# Estimates from a network trained on simulations for real and hypothetical materials (not first-principles results)

Within ML-r2SCAN meta-GGA, HoBi2O4At [P4/mmm] is found to have an electron effective mass of 0.20 electron masses.
Within ML-r2SCAN meta-GGA, Ag3AsO4 [Pmn21] is found to have an electron effective mass of 0.3 electron masses.
Within ML-r²SCAN+rVV10, La2Br5Cl [Pm] is found to have an electron effective mass of 35 electron masses.
AlGa2AsSe3 [Cm] was studied in ML-r²SCAN, without spin-orbit coupling, over all directions, where its electron effective mass equals 0.17 electron masses.
Within ML-r²SCAN+U+rVV10, TiIn2I6 [C2/m] is found to have an electron effective mass of 2.5 electron masses.
Within ML-r²SCAN+rVV10, AgBaSeBr [R-3m] is found to have an electron effective mass of 0.3 electron masses.
VAg2Cl8 [C2/c] was studied in ML-r²SCAN+U+rVV10, where its electron effective mass equals 5 electron masses.
SrMnAsP2O8 [P-1] was studied in ML-r²SCAN+U, where its electron effective mass equals 1.0 electron masses.
Ni3IrSb2(PS4)6 [R3] was studied in ML-r²SCAN+U, where its electron effective mass equals 6 electron masses.
Nb2CeCsO7 [P4/mmm] was studied in ML-r²SCAN+U, where its electron effective mass equals 0.6 electron masses.
Within ML-r²SCAN+rVV10, Bi3Al13SrSb10Te [P3m1] is found to have an electron effective mass of 0.3 electron masses.
TaIn2RbBr8 [P2/m] was studied in ML-r²SCAN+rVV10, where its electron effective mass equals 1.9 electron masses.
Mn3SiSOF6 [P-1] was studied in ML-r²SCAN+U, where its electron effective mass equals 0.7 electron masses.
Within ML-r2SCAN meta-GGA, Zn4MgSe5 [P63/mmc] is found to have an electron effective mass of 0.16 electron masses.
CrInMgS4 [Imma] was studied in ML-r2SCAN meta-GGA, where its electron effective mass equals 1.0 electron masses.
BeCs2O2 [C2/m] was studied in ML-r2SCAN meta-GGA, where its electron effective mass equals 0.5 electron masses.